cesium yttrium mercury fluoride Cs₂YHg₃F₁₂ (space group R-3m, rhombohedral) | ML-r2SCAN meta-GGA | plasma frequency: 0.92 eV
Cu-Zn compound CuZn₄ (space group I4/mmm, tetragonal) | ML-r2SCAN, from the Fermi surface | mean free-carrier plasma frequency ωpl: 9.17 eV
Pd-Pt-Ag compound Pd₂PtAg₅ (space group Pbam, orthorhombic) | ML-r2SCAN meta-GGA | plasma frequency: 5.54 eV
Cu2RuPtH6 (space group R-3) | ML-r2SCAN meta-GGA | plasma frequency: 3.94 eV
V-Ir-Pd-Pt compound V₄Ir₃Pd₂Pt₃ (space group P2/m, monoclinic) | ML-r2SCAN meta-GGA | plasma frequency: 3.36 eV
zirconium vanadium phosphide ZrV₂P₄ (space group Immm, orthorhombic) | ML-r2SCAN meta-GGA | plasma frequency: 2.86 eV
SiNiAl₂ (space group Cmcm, orthorhombic) | ML-r2SCAN meta-GGA | plasma frequency: 5.40 eV
ordered LaAs₀.₅P₀.₅ (space group P4/mmm, tetragonal) | ML-r2SCAN+rVV10 | plasma frequency: 0.60 eV
ruthenium selenide RuSe (space group P4/nmm, tetragonal) | ML-r2SCAN+rVV10 | plasma frequency: 3.05 eV
thulium lutetium hydride TmLu₂H₉ (space group P-3c1, trigonal) | ML-r2SCAN meta-GGA | plasma frequency: 1.32 eV
titanium rhodium arsenide TiRh₃As₇ (space group R-3c, rhombohedral) | ML-r2SCAN meta-GGA | plasma frequency: 1.61 eV
zirconium niobium nitride Zr₆NbN₈ (space group Cmmm, orthorhombic) | ML-r2SCAN meta-GGA | plasma frequency: 5.21 eV